However they are worded, all statements below give machine-learned estimates of the named method's results, not calculations or measurements. Some random noise has been added.

The defect-pair binding energy that surrogate HSE06 assigns to Zn occupying one Ge site and the Mo interstitial side by side in germanium (remark: all defects neutral) is 1.5 eV.
The short answer is that the surrogate HSE06 pair binding energy (energy of the isolated neutral defects minus that of the neutral pair) for a complex of the Al_Si substitutional defect and one Ti atom in an interstitial position at nearest-neighbour separation in Si is about 1.7 eV.
The surrogate HSE06 functional places the binding energy (cost of moving the two defects far apart, all species neutral) for SiGe (F-43m) containing the Pd interstitial and one Sb atom in place of a host Ge atom as nearest neighbours at about 0.3 eV.
Checked the surrogate HSE06 interstitial trapping energy (energy before capture minus energy after, neutral charge states throughout) for interstitial H held at a cluster of one Bi substituted next to a vacancy in germanium and got about 2.38 eV.
Our surrogate HSE06 estimate of the complex binding energy (sum of the two neutral formation energies minus that of the neutral pair) for a pair of adjacent defects in SiGe comprising Mg occupying one Si site and a single F interstitial is about 1.30 eV.
As for a monovacancy with one N substituted in its first shell in germanium with the Cr_i defect attached, the incremental binding energy (separate cluster and interstitial minus the combined complex, all neutral) with surrogate HSE06 comes out at 4.55 eV.
Within surrogate HSE06, the association energy (energy released on pairing, with all species neutral) for Ga at a site normally held by Si paired with Se occupying one Ge site at nearest-neighbour distance in SiGe, ordered as zinc blende (the real alloy is random) comes to 2.1 eV.
For a system consisting of the Ru interstitial directly beside Si at a site normally held by Ge in Ge (remark: all defects neutral), the surrogate HSE06 defect-defect binding energy is 0.66 eV.
Property: defect-pair binding energy (all species neutral, positive for attraction); system: the nearest-neighbour pair of one Mn atom in place of a host Ge atom and an extra F atom between lattice sites in SiGe, ordered as zinc blende (the real alloy is random); surrogate HSE06 value: 1.14 eV.
With exchange and correlation described by surrogate HSE06, the stepwise interstitial binding energy for a vacancy with two Si on neighbouring lattice sites in germanium with one O atom in an interstitial position attached (remark: all defects neutral) is 3.05 eV.
In the case of the complex formed when W at an interstitial site joins the dopant-decorated vacancy Al2V in silicon, the attachment energy (one extra neutral interstitial joining a neutral cluster, positive if bound) from surrogate HSE06 is about 2.9 eV.
For a defect pair in Si with Ni at an interstitial site next to Br on a host lattice site, surrogate HSE06 gives the pair stabilization energy (energy saved by combining two neutral defects into a neutral complex) as 1.0 eV.
Modelling the nearest-neighbour configuration of substitutional B and the Ru interstitial in Si (remark: all defects neutral) with surrogate HSE06, one finds that the pair binding energy is 1.7 eV.
Q: What is the surrogate HSE06 defect-defect binding energy for one Te atom in place of a host Si atom next to Pd substituting for Si in Si (remark: all defects neutral)? A: 2.5 eV.
Surrogate HSE06 predicts the binding energy (neutral pair relative to its separate neutral parts, positive if bound) for the Ga-on-Si substitution and the B interstitial in adjacent positions in the silicon lattice to be 1.75 eV.
We consider a vacancy decorated with three S on adjacent substitutional sites in Si (Fd-3m) after capturing a single Ru interstitial (remark: all defects neutral), for which the surrogate HSE06 stepwise interstitial binding energy is 1.7 eV.
